{"compound": "Ag2Al3", "space_group": "C2/m", "method": "ML-r2SCAN", "colour CIELAB (L*)": 90.5}
{"compound": "Rb3Se2", "space_group": "Fdd2", "method": "ML-r2SCAN+rVV10", "elastic constant (C66) [GPa]": 7.5}
{"compound": "LaCo4Sb6", "space_group": "I-42m", "method": "ML-r2SCAN", "longitudinal sound speed [km/s]": 4.66}
{"compound": "Sr2RuMg3Fe4", "space_group": "P-4m2", "method": "ML-r2SCAN", "elastic constant (C13) [GPa]": 36}